# Properties predicted by machine learning (not first-principles results)

compound; symmetry; method; result
Ba2TbReO6; Fm-3m, #225; ML-r²SCAN; incompressibility 155 GPa
RbFe3Nb2O10; R3, #146; ML-r²SCAN+U; shear modulus G 42.4 GPa